Estimates, from a fitted model

For each compound: ML-estimated mean atomic volume [Å³]; ML-estimated thermal conductivity κ [W/(m K)]; ML-estimated bulk modulus B [GPa]; ML-estimated linear thermal expansion coefficient [10⁻⁶/K]
LiCa₄B₃O₉, 11.43 2.3 83 12.0
B7Ge2Cl9C2, 20.9 2.7 14.1 22.7
Ba₂Fe₃Br₂O₄ (#139), 19.57 1.9 53 13.8
CeVB₄, 10.59 12 199 7.0
Cs₀.₁Li₀.₉Na₂InO₃, 13.10 2.6 68 19.9
BaSb4Ni4, 20.4 15 82 14.3
Li₅H₆SClNO₄, 10.81 1.7 26.3 23.8
ZrP2Rh2, 14.61 20 189 10.7
CsAgZr₂S₂N₂, 20.3 2.0 70 11.4
CsCr₂AgTe₇, 30.6 0.56 26.2 17.9
Pr₃Zn₂B₂N₃, 14.86 13 120 10.5
P41 TlGaO2, 16.13 2.2 62 11.2
Co₇Ru₄S₁₅Br₂, 16.57 4.1 90 11.6
Na₂MnFeSi₆N₆O₂, 13.00 6.8 115 6.1
K₄Cu₄I₁₀O (#15), 34.1 0.44 15.6 32.3
CrHgO₄, 14.55 2.2 54 12.7
K₄Zn₃F₁₀, 14.07 3.6 65 16.7
Ni₂Ru₃Ge, 12.81 15 240 9.8
KGd3F10, 13.94 2.3 78 15.8
RbAgBiB₃S₇, 22.1 0.8 23.7 17.4
Sc6Mo3RuO20, 11.57 4.2 165 6.4
Ba₂Sb, 41.9 1.4 28.0 19.7
P-1 La3AuO6, 15.57 2.6 128 9.8
gallium monochloride, 25.6 1.3 17.6 26.6